Q: What does ML-r2SCAN+rVV10 give for NiTiTe4 (space group P2/m)?
A: The predicted VBM–CBM gap is 0.0 eV.

Task: estimate the ML-r2SCAN on a learned potential's paths result for vacancy-mediated Cs self-diffusion in Cs₄AmO₅ (space group I4, #79) (ion charge: 3, path: the easiest).
Answer: migration barrier Em 0.5 eV